Surrogate-model predictions

diamond cubic Si, nearest-neighbour configuration of S occupying one Si site and one Mn atom in an interstitial position; ML-HSE06 (remark: shallow levels aren't counted); transition level above valence band (+2/+1) 0.12 eV
wurtzite ZnO (P63mc), Nb substituting for Zn beside an As_Zn substitution; surrogate HSE06 (remark: shallow levels aren't counted); transition level above valence band (+4/+3) 1.01 eV
α-Al2O3, substitutional Te on the O site next to As occupying one Al site; estimated HSE06; binding energy of the -3 complex 1.34 eV
HfZrO4 (Pc), Fe_Hf-W_Hf pair, an ordered alloy; ML-estimated HSE06 (remark: shallow levels aren't counted); -5/-6 level relative to the VBM 5.53 eV
wurtzite BeO, Br_i(+1); surrogate HSE06; migration barrier 1.24 eV
low quartz (SiO2), nearest-neighbor pair of P replacing an O atom and P replacing an O atom; surrogate HSE06 (remark: shallow levels aren't counted); -1/-2 thermodynamic level (from VBM) 5.74 eV
monoclinic ZrO2 (P21/c), Lu_Zr-Zr_O complex; ML-HSE06 (remark: shallow levels aren't counted); transition level below conduction band (-1/-2) 0.41 eV
beta-Ga2O3, Mo on Ga's site next to interstitial O; ML-HSE06 (remark: shallow levels aren't counted); ε(0/-1) referenced to the valence band edge 3.08 eV
zinc-blende ZnSe, Be atom at an interstitial site beside Mg replacing a Zn atom; ML-HSE06 (remark: shallow levels aren't counted); position of the +2/0 level above the VBM 2.04 eV
wurtzite AlN, B substituting for Al next to an extra, interstitial C atom; ML-predicted HSE06 (remark: shallow levels aren't counted); (+4/+2) level measured from the valence band maximum 0.61 eV
2H-MoS2 (P63/mmc), nearest-neighbour pair of Hf at a site normally held by Mo and a single Sc atom replacing Mo; ML-estimated HSE06; association energy for Hf_Mo(0) + Sc_Mo(-1) → Hf_Mo–Sc_Mo(-1) 0.22 eV
HfO2 (Pca21), first-neighbour pair formed by the Cu_i defect and Lu at a site normally held by Hf; ML-estimated HSE06; binding energy for Lu_Hf(-1) + Cu_i(-1) → Lu_Hf–Cu_i(-2) 0.15 eV
SiC, +1 state of substitutional Mo on the C sublattice diffusing with a C vacancy, 4H; ML-predicted r2SCAN; hopping barrier for long-range diffusion 4.78 eV
InGaZnO4 (P2/m), Co interstitial beside Nb on the In site, an ordered alloy; ML-HSE06; binding energy at E_F = the conduction band's bottom -0.54 eV
β-Si3N4, Si substituting for N paired with Ta at a Si site; ML-estimated HSE06 (remark: shallow levels aren't counted); energy of the -2/-4 transition below the conduction band bottom 0.2 eV
cuprite Cu2O, Li at an interstitial site with one B atom in place of a host Cu atom as its nearest neighbour; ML-predicted HSE06; binding energy, neutral complex from neutral partners 0.13 eV
zircon, ZrSiO4, interstitial N, q = +1; estimated r2SCAN; rate-limiting migration barrier 1.87 eV
diamond-cubic Ge (Fd-3m), nearest-neighbor pair of Sr at a Ge site and P at a Ge site; ML-predicted HSE06 (remark: shallow levels aren't counted); location of ε(+1/0) above the valence band edge 0.16 eV
quartz-type GeO2, Sr on the Ge sublattice paired with W on the Ge sublattice at nearest-neighbour distance; ML-predicted HSE06 (remark: shallow levels aren't counted); thermodynamic +1/0 level above the valence band 1.59 eV
TiO2, interstitially diffusing Co, q = +1, rutile; ML-predicted HSE06; migration barrier 0.73 eV
wurtzite GaN, first-neighbour pair formed by interstitial Fe and an extra Li atom between lattice sites; ML-predicted HSE06; binding energy of the neutral pair 0.25 eV
rock-salt MgO, interstitial Co atom in the +3 charge state; estimated r2SCAN; rate-limiting migration barrier 0.9 eV
2H-WSe2, vacant Se site next to a C interstitial; ML-predicted HSE06; charge-neutral pair binding energy 2.54 eV
CoSi2 (Fm-3m), vacancy-assisted Zn on Si sites (with V_Si), fluorite-type; ML-predicted r2SCAN; migration barrier 1.81 eV